formula, symmetry, functional, bulk resistivity × electron mean free path [×10⁻¹⁶ Ω m²]
Rh3S2, Cmcm, ML-r2SCAN meta-GGA, 19.4
magnesium hafnium boride (MgHfB3), R-3m, ML-r2SCAN meta-GGA, 17.7
strontium tin germanide (SrSnGe), P63/mmc, ML-r2SCAN meta-GGA, 128
Sc2MnCu3, P63/mmc, ML-r2SCAN meta-GGA, 16.6